Surrogate-model predictions

- R-3c PrAlO3(01-12) on P4/nmm TmOI(001): surrogate r2SCAN+rVV10 work of separation 0.7 J m-2
- Pm-3m TmMg(110) on Im-3m Li(110): surrogate r2SCAN+rVV10 work of separation 1.47 J m-2